Machine-learning estimates for materials that may not exist (not simulated directly):

| compound | space group | system | theory | remark | result |
|---|---|---|---|---|---|
| pyrite CuS2(100) contact to monoclinic BiVO4(010) | - | - | ML-r2SCAN+rVV10 with HSE06 band edges | this method failed a lab check | Schottky barrier height for electrons 0.82 eV |
| LaSc0.75Al0.25O3/KNb0.75Ta0.25O3 heterostructure on a (001) Sr0.5Pb0.5Zr0.75Ge0.25O3 substrate | - | - | an ML model of a dielectric-dependent hybrid + SOC | this method failed a lab check | valence band offset of LaAl0.25Sc0.75O3 with respect to KTa0.25Nb0.75O3 -0.19 eV |
| Ni3LaGe2 | P6/mmm | - | ML-r²SCAN | - | bulk modulus 132 GPa |
| ZnLuCs6Te3SeS4 | P-1 | - | ML-r2SCAN+rVV10 | without LO-TO splitting | maximum zone-center phonon frequency (no LO-TO splitting) 391 cm-1 |
| In2HgLi2S5 | Cm | N substituting for S (N_S) | ML-HSE | further charges may be stable | charge-state transition level (0/+1) referenced to the VBM 0.44 eV |
| Pt3TaLa2Si4 | I4/m | - | ML-r²SCAN | - | modulus of rigidity 67 GPa |
| cubic YB12(110) contact to loellingite FeAs2(010), coincidence cell 2 | - | - | ML-r2SCAN+rVV10 with HSE06 band edges | this method failed a lab check | Schottky barrier height for electrons 0.41 eV |
| HfBaN2 | R3c | - | ML-HSE | - | estimated electronic band gap 2.11 eV |
| LiAgC2B2 | C2/c | - | ML-r²SCAN | - | conduction-band effective mass 0.35 m_e |
| Ga in Cu at 650 K | - | - | ML-r²SCAN | - | intergranular segregation free energy -0.23 eV |
| Nb0.7Y0.3Te2.2–InGaAs2 interface | - | - | ML-r2SCAN with hybrid band edges | a learned potential made the glass; this method failed a lab check | conduction band offset of Nb0.7Y0.3Te2.2 with respect to InGaAs2 1.64 eV |
| strontium in silver at 600 K | - | - | ML-r²SCAN | - | intergranular segregation free energy -0.90 eV |
| Sb4S4 | P21/c | N substituting for S (N_S) | an ML model of the study of a defect (r2SCAN+rVV10, against HSE06's band edges) | further charges may be stable | defect formation energy (DFE) with EF at the center of the band gap, under defect-favoring growth conditions 2.43 eV |
| LuTa7O19 | P-6c2 | neutral O vacancy, O-rich | ML-r²SCAN | - | E_f 4.82 eV |
| non-crystalline Hf0.79Ta0.21O1.584N0.348 | - | - | ML-r²SCAN | a learned potential made the glass | static dielectric constant ε0 21.8 |
| AuGeS(011) | Amm2 | - | ML-r²SCAN | - | vacuum work function 4.98 eV |